Surrogate-model predictions

crystal	symmetry	system	theory	binding energy (positive if they attract) (Fermi level at the conduction band's bottom) [eV]
diamond-cubic Ge	Fd-3m	1NN complex of Ag occupying one Ge site with an interstitial Be atom	ML-estimated HSE06	1.22